Estimated by a model fitted to DFT

ML-estimated r2SCAN+rVV10 run on tetragonal TiSb2(110)/hexagonal MoN(11-20) finished: ideal work of separation (W_sep) = 2.87 J/m2
ML-estimated r2SCAN+rVV10 run on fcc Pt(111)/trigonal La2O2Se(0001) (remark: this method failed a lab check: work of separation) finished: ideal work of separation (W_sep) = 1.44 J/m2
ML-estimated r2SCAN+rVV10 run on bcc Na(110)/monoclinic TaSe3(10-1) finished: ideal work of separation (W_sep) = 1.11 J/m2
ML-estimated r2SCAN+rVV10 run on R-3m Bi(0001) on Im-3m W(111) finished: ideal work of separation (W_sep) = 2.21 J/m2
ML-estimated r2SCAN+rVV10 run on fluorite-type PtIn2(111)/hexagonal InGaO3(10-10) (remark: this method failed a lab check: work of separation) finished: ideal work of separation (W_sep) = 1.11 J/m2
ML-estimated r2SCAN+rVV10 run on hexagonal AlB2(0001)/fcc Cu(100) finished: ideal work of separation (W_sep) = 3.44 J/m2
ML-estimated r2SCAN+rVV10 run on fcc Pt(110)/cubic Rb2S(111) (remark: this method failed a lab check: work of separation) finished: ideal work of separation (W_sep) = 0.94 J/m2
ML-estimated r2SCAN+rVV10 run on Fm-3m PbF2(111) on R-3m CuGaO2(01-12) finished: ideal work of separation (W_sep) = 0.81 J/m2
ML-estimated r2SCAN+rVV10 run on tetragonal Ta2Ni(110)/orthorhombic GeSe(100) (remark: this method failed a lab check: work of separation) finished: ideal work of separation (W_sep) = 3.28 J/m2
ML-estimated r2SCAN+rVV10 run on cubic TiIr3(100)/trigonal Si3N4(10-10) (remark: this method failed a lab check: work of separation) finished: ideal work of separation (W_sep) = 3.51 J/m2
ML-estimated r2SCAN+rVV10 run on P42/nmc ZrO2(101) on I41/amd YPO4(100) finished: ideal work of separation (W_sep) = 1.54 J/m2
ML-estimated r2SCAN+rVV10 run on tetragonal TiAlN2(001) [rock salt (100)]/orthorhombic HfSi2(021) finished: ideal work of separation (W_sep) = 2.03 J/m2
ML-estimated r2SCAN+rVV10 run on β-Ta2N(11-2-1)/α2-Ti3Al(10-10) finished: ideal work of separation (W_sep) = 4.49 J/m2
ML-estimated r2SCAN+rVV10 run on rhombohedral RbLuO2(0001)/half-Heusler VFeSb(110) finished: ideal work of separation (W_sep) = 0.53 J/m2
ML-estimated r2SCAN+rVV10 run on tetragonal NbAs(001)/marcasite-type CuSe2(101) finished: ideal work of separation (W_sep) = 3.69 J/m2
ML-estimated r2SCAN+rVV10 run on cubic SnF3(100)/trigonal Te(10-10) finished: ideal work of separation (W_sep) = 0.21 J/m2